Estimates only: a machine-learned model predicted what each named method would give, and no value below is a calculation or measurement. Some random noise has been added.

Result for B occupying one Ge site at the interface of Mg on Ge(001) (remark: an idealized interface), surrogate r2SCAN level, segregation energy (energy change on moving the dopant from inside the semiconductor to its most stable interface site): about -0.8 eV.
Surrogate r2SCAN puts the minimum segregation energy (interface minus semiconductor interior, at the most favourable site) for an interface between Hf5Ge3 and Si(111) containing an interstitial Ru atom (remark: an idealized interface) at -2.75 eV.
For a single H interstitial located at the Si(001)/Sc boundary (remark: an idealized interface), surrogate r2SCAN gives the interface segregation energy as about -2.0 eV.
Question: For the Eu (bcc)/Si(001) heterointerface hosting a single Au interstitial (remark: an idealized interface), what is the interfacial segregation energy (energy at the preferred interface site, taking the semiconductor interior as zero) in surrogate r2SCAN? Answer: -6.7 eV.
Based on surrogate r2SCAN, the segregation energy (energy change on moving the dopant from inside the semiconductor to its most stable interface site) for the Zn_Si substitutional defect at the interface between V2B3 and Si(001) (remark: an idealized interface) is estimated at -1.98 eV.
Evaluating the interface segregation energy for interstitial Pt at an interface site in the HfGe/Si(110) stack (remark: an idealized interface) with surrogate r2SCAN gives about -2.7 eV.
What does surrogate r2SCAN give for the segregation energy per dopant atom of Be on a host lattice site at the Si(110) face beneath a layer of Al (fcc) (remark: an idealized interface)? -1.4 eV.
We consider the Au5Sn/SiGe(110) interface with Se occupying one Si site (remark: an idealized interface), for which the surrogate r2SCAN minimum segregation energy (interface minus semiconductor interior, at the most favourable site) is -2.0 eV.
We consider a substitutional Zn atom at the interface of Si(110) with an overlayer of In (remark: an idealized interface), for which the surrogate r2SCAN interface segregation energy (referenced to the dopant inside the semiconductor, negative if the best interface site attracts it) is -1.33 eV.
For the W_i defect at the boundary between Si(001) and a film of amorphous La2O3 (remark: an idealized interface; a learned potential made the glass), the surrogate r2SCAN segregation energy (final minus initial energy as the dopant leaves the semiconductor interior for the best interface site) is 0.4 eV.
At the surrogate r2SCAN level, the solute segregation energy (energy with the dopant at its preferred interface site less that with it in the semiconductor) for the Mn_i defect at the interface between Nb5Si3 and SiGe(001) (remark: an idealized interface) is -3.2 eV.
If you need the interfacial segregation energy for one Ti atom in an interstitial position at the interface of V3Si on SiGe(001) (remark: an idealized interface), surrogate r2SCAN gives -2.7 eV.
The surrogate r2SCAN prediction for the energy of segregation (dopant at the optimal interface site minus dopant in the semiconductor) of interstitial vanadium located at the Ge(001)/Yb3Si5 (AlB2 type with ordered vacancies) boundary (remark: an idealized interface) is -1.8 eV.
Result for Co at an interstitial site at an interface site in the YB12/Si(110) stack (remark: an idealized interface), surrogate r2SCAN level, dopant segregation energy (best interface site relative to the semiconductor interior, negative if the interface is preferred): about -0.87 eV.
